Li2S(110) [Fm-3m]/RbH(100) [Fm-3m] heterostructure, fit 3 by ML-r2SCAN+rVV10 with HSE06 band edges → valence offset (film less substrate) 0.01 eV
PbS(100) [Fm-3m]/CaI2(0001) [P-3m1] heterostructure by ML-r2SCAN+rVV10 with HSE06 band edges → valence offset (film less substrate) 2.58 eV
P-3m1 Pr2O2Se(0001) on P-421m BaSe3(100), fit 2 by ML-r2SCAN+rVV10 with HSE06 band edges (remark: 4f levels left out) → valence offset (film less substrate) 0.31 eV
F-43m CuI(110) on Pa-3 MgTe2(110) by ML-r2SCAN+rVV10 with HSE06 band edges → valence offset (film less substrate) 0.17 eV
P-3m1 BaMg2As2(10-11) on I-42d CuGaSe2(101) by ML-r2SCAN+rVV10 with HSE06 band edges → valence offset (film less substrate) 0.56 eV
Th2N2Te(101) [I4/mmm]/La2O3(0001) [P-3m1] heterostructure by ML-r2SCAN+rVV10 with HSE06 band edges → valence offset (film less substrate) 2.73 eV
BaTiO3(100) [Amm2]/HfZrO4(10-2) [P21] [ferroelectric hafnia (210)] heterostructure by ML-r2SCAN+rVV10 with HSE06 band edges → valence offset (film less substrate) 0.14 eV
CdZnTe2(100) [P-4m2] [zincblende (110)]/Ge2Sb2Te5(0001) [P-3m1] heterostructure by ML-r2SCAN+rVV10 with HSE06 band edges → valence offset (film less substrate) -0.52 eV
Y2GeO5(10-1) [C2/c]/ScAlN2(110) [Pmc21] [wurtzite (10-10)] heterostructure, fit 2 by ML-r2SCAN+rVV10 with HSE06 band edges → valence offset (film less substrate) -2.07 eV
Cs2ZrCl6(110) [Fm-3m]/RbDyS2(10-11) [R-3m] heterostructure by ML-r2SCAN+rVV10 with HSE06 band edges (remark: 4f levels left out) → valence offset (film less substrate) -2.68 eV
NdPO4(001) [P21/c]/Sr2TiO4(001) [I4/mmm] heterostructure by ML-r2SCAN+rVV10 with HSE06 band edges (remark: 4f levels left out) → valence offset (film less substrate) -1.54 eV
AgLaOS(001) [P4/nmm]/Sc2O2S(0001) [P63/mmc] heterostructure by ML-r2SCAN+rVV10 with HSE06 band edges → valence offset (film less substrate) 1.38 eV